Output of a DFT surrogate for real and hypothetical materials

Q: What does ML-r2SCAN+U give for CdCrO4 (space group Cmcm)?
A: The formation energy per atom is -1.6 eV per atom.

Q: What does ML-r2SCAN+rVV10 give for Sr2SbTe2Au6 (space group C2)?
A: The formation energy per atom is -0.5 eV per atom.

Q: What does ML-r²SCAN give for Ac3Nb6In3Ga7 (space group Fm-3m)?
A: The formation energy per atom is -0.4 eV per atom.

Task: estimate the ML-r2SCAN+rVV10 result for Sr2Sb2S5 (space group P2_1/c).
Answer: formation energy per atom -1.3 eV per atom

Q: What does ML-r²SCAN give for LaZrAuZn (space group F-43m)?
A: The formation energy per atom is -0.4 eV per atom.

Q: What does ML-r²SCAN give for Ba8NiAu3 (space group C222)?
A: The formation energy per atom is -0.4 eV per atom.

Task: estimate the ML-r²SCAN result for Pt13Zn3 (space group Amm2).
Answer: formation energy per atom -0.2 eV per atom

Task: estimate the ML-r2SCAN+rVV10 result for Fr2TcI6 (space group Fm-3m).
Answer: formation energy per atom -1.0 eV per atom

Task: estimate the ML-r²SCAN result for ordered Hf0.25Ti0.75O2 (space group P-1).
Answer: formation energy per atom -3.4 eV per atom

Q: What does ML-r2SCAN+rVV10 give for Si14H28Cu2O20 (space group P-1)?
A: The formation energy per atom is -1.3 eV per atom.

Task: estimate the ML-r²SCAN result for Sc3PtAl3 (space group I4/m).
Answer: formation energy per atom -0.7 eV per atom

Task: estimate the ML-r²SCAN result for MnIn8Ga4Pd2Ru5 (space group C2).
Answer: formation energy per atom -0.3 eV per atom

Task: estimate the ML-r²SCAN result for Fr2KAuF6 (space group Fm-3m).
Answer: formation energy per atom -2.4 eV per atom

Task: estimate the ML-r²SCAN result for La3Pd2Au4 (space group C2/m).
Answer: formation energy per atom -0.9 eV per atom

Q: What does ML-r²SCAN give for Ti6Bi2C (space group P6_3/mmc)?
A: The formation energy per atom is -0.4 eV per atom.

Q: What does ML-r²SCAN give for TiTa2W2Ru4 (space group C2/m)?
A: The formation energy per atom is -0.3 eV per atom.